{"formula": "TiO₂-Ta₂O₅-SiO₂ glass (22 mol% Ta₂O₅ and 22 mol% SiO₂, balance TiO₂)", "xc": "an ML model of a learned potential", "density (d) [g/cc]": 4.9}
{"formula": "Si₀.₅₂Sc₀.₃₆Al₀.₁₂O₁.₁₉N₀.₃₈ glass", "xc": "an ML model of a learned potential", "density (d) [g/cc]": 3.0}
{"formula": "amorphous Si63Mg28Ti9 oxynitride with 31% N", "xc": "an ML model of a learned potential", "density (d) [g/cc]": 2.8}
{"formula": "SiO₂-Ta₂O₅-Y₂O₃ glass (27.3 mol% Ta₂O₅ and 2.6 mol% Y₂O₃, balance SiO₂)", "xc": "an ML model of a learned potential", "density (d) [g/cc]": 4.3}
{"formula": "As₃₉S₂₇Te₂₁Ga₁₃ glass", "xc": "an ML model of a learned potential", "density (d) [g/cc]": 4.4}
{"formula": "As₃₃Se₂₉Li₂₅Si₁₃ glass", "xc": "an ML model of a learned potential", "density (d) [g/cc]": 3.8}
{"formula": "Ge₄₃S₄₂Te₁₂Sb₃ glass", "xc": "an ML model of a learned potential", "density (d) [g/cc]": 4.0}
{"formula": "Ta₂O₅/La₂O₃-doped SiO₂ glass (17 mol% Ta₂O₅ and 4.2 mol% La₂O₃)", "xc": "an ML model of a learned potential", "density (d) [g/cc]": 3.9}
{"formula": "amorphous La56Ga44 oxynitride with 24% N", "xc": "an ML model of a learned potential", "density (d) [g/cc]": 5.5}
{"formula": "Ge₅₆Se₃₂Si₁₂ glass", "xc": "an ML model of a learned potential", "density (d) [g/cc]": 4.4}
{"formula": "SiO₂-MgO glass (26 mol% MgO, balance SiO₂)", "xc": "an ML model of a learned potential", "density (d) [g/cc]": 2.3}
{"formula": "La₂O₃-doped SiO₂ glass (9.3 mol% La₂O₃)", "xc": "an ML model of a learned potential", "density (d) [g/cc]": 2.9}
{"formula": "MgO-Al₂O₃-La₂O₃-SiO₂ glass (22.5 mol% Al₂O₃, 9.9 mol% La₂O₃ and 4 mol% SiO₂, balance MgO)", "xc": "an ML model of a learned potential", "density (d) [g/cc]": 3.6}
{"formula": "amorphous La42Al41Ta17 oxide", "xc": "an ML model of a learned potential", "density (d) [g/cc]": 5.6}
{"formula": "Te₇₄As₁₄Si₁₂ glass", "xc": "an ML model of a learned potential", "density (d) [g/cc]": 5.2}
{"formula": "MgO-SiO₂-Al₂O₃ glass (41.5 mol% SiO₂ and 9.3 mol% Al₂O₃, balance MgO)", "xc": "an ML model of a learned potential", "density (d) [g/cc]": 2.7}
{"formula": "amorphous Ge35As14Si51", "xc": "an ML model of a learned potential", "density (d) [g/cc]": 4.2}
{"formula": "SiO₂-La₂O₃-TiO₂ glass (21.2 mol% La₂O₃ and 6.1 mol% TiO₂, balance SiO₂)", "xc": "an ML model of a learned potential", "density (d) [g/cc]": 3.8}
{"formula": "amorphous Ge16Si22S52Te10", "xc": "an ML model of a learned potential", "density (d) [g/cc]": 2.5}
{"formula": "Te₄₁Ge₂₆Ga₁₇Se₁₆ glass", "xc": "an ML model of a learned potential", "density (d) [g/cc]": 5.1}
{"formula": "Al₂O₃-TiO₂-GeO₂ glass (33.3 mol% Al₂O₃ and 21.3 mol% GeO₂, balance TiO₂)", "xc": "an ML model of a learned potential", "density (d) [g/cc]": 3.6}
{"formula": "S₇₂Si₁₄Sb₁₄ glass", "xc": "an ML model of a learned potential", "density (d) [g/cc]": 2.6}
{"formula": "SiO₂-La₂O₃-MgO-Al₂O₃ glass (23.2 mol% MgO, 18.1 mol% La₂O₃ and 11 mol% Al₂O₃, balance SiO₂)", "xc": "an ML model of a learned potential", "density (d) [g/cc]": 3.9}
{"formula": "amorphous Si17As9S74", "xc": "an ML model of a learned potential", "density (d) [g/cc]": 2.0}
{"formula": "Te₃₂Sb₃₁Si₂₈S₉ glass", "xc": "an ML model of a learned potential", "density (d) [g/cc]": 4.6}
{"formula": "S₅₀Ge₃₈Al₁₂ glass", "xc": "an ML model of a learned potential", "density (d) [g/cc]": 3.3}
{"formula": "SiO₂-Al₂O₃-Y₂O₃ glass (17.2 mol% Al₂O₃ and 10.2 mol% Y₂O₃, balance SiO₂)", "xc": "an ML model of a learned potential", "density (d) [g/cc]": 2.8}
{"formula": "Mg₀.₃₇Sr₀.₃₃Si₀.₃O₀.₉₃N₀.₂₅ glass", "xc": "an ML model of a learned potential", "density (d) [g/cc]": 3.5}
{"formula": "Si₀.₅Ta₀.₂₂Sc₀.₂₂Ti₀.₀₆O₁.₆₉N₀.₂₁ glass", "xc": "an ML model of a learned potential", "density (d) [g/cc]": 4.0}
{"formula": "amorphous Sc43Sn34Se23 oxide", "xc": "an ML model of a learned potential", "density (d) [g/cc]": 4.2}
{"formula": "Te₉₀Al₆Sb₄ glass", "xc": "an ML model of a learned potential", "density (d) [g/cc]": 5.7}
{"formula": "amorphous As21Te79", "xc": "an ML model of a learned potential", "density (d) [g/cc]": 5.7}